Estimates, from a fitted model

ML-estimated band gap [eV]:
BaZrGa2Te6: 0.67
LaNdO3: 5.1
AlInTe3H9F3: 3.0
Ga0.92CuSn0.08Se2: 1.6
CsZn(SO4)2: 6.9
Cu2Sn0.29Si0.71S3: 1.8
Cs2BaNb2Se11: 1.5
Cd2SnSe4: 1.5
RbSbTeO4F2: 3.9
LuCl0.25Br2.75: 5.3
Ca1.96Sr0.04ScSbO6: 3.8
La(GaSe2)3: 2.2
ZrGeC2: 1.7
Rb2CuCl1.4I2.6: 1.7
Eu0.99Mg0.01Cu2GeS4: 2.3
K4.18Ga0.82WO6: 4.0
BaNd2Se4: 2.2
LiPrTe2: 1.6
ordered In0.4Al0.6N: 3.2
Cs3AsRh2Se11: 1.2
ordered Zn0.25Cd0.75Te: 1.6
LaTiV2BiO10: 2.4
Ge3As2: 0.78
CdAg0.06Cu1.94GeSe4: 1.2